A dilute solid solution of titanium in elemental phosphorus (P) in #64 was studied in ML-r2SCAN+rVV10, where its solution energy referenced to the solute's elemental chemical potential equals -0.66 eV. Within ML-r2SCAN meta-GGA, a dilute solid solution of manganese in elemental rhodium (Rh) in #225 is found to have a solution energy referenced to the solute's elemental chemical potential of -0.84 eV.